Machine-learning estimates, not calculations

{"formula": "Fd-3m YIr2(111) on Pm-3m YAg(110)", "xc": "estimated r2SCAN+rVV10", "work per unit area to separate the interface into two free surfaces [J m-2]": 2.89}
{"formula": "Ir2Si(100) on a Cr(110) substrate", "xc": "estimated r2SCAN+rVV10", "work per unit area to separate the interface into two free surfaces [J m-2]": 4.75}
{"formula": "TiN(100) on an InAs(100) substrate", "xc": "estimated r2SCAN+rVV10", "remark": "this method failed a lab check: work of separation", "work per unit area to separate the interface into two free surfaces [J m-2]": 1.04}
{"formula": "RuO2(100) on a Nb3Au(100) substrate", "xc": "estimated r2SCAN+rVV10", "work per unit area to separate the interface into two free surfaces [J m-2]": 5.23}